FeAs(P2O7)2 (space group P1) / ML-HSE06 / electronic part of the polarisability (αel) 22.5 Å³ per formula unit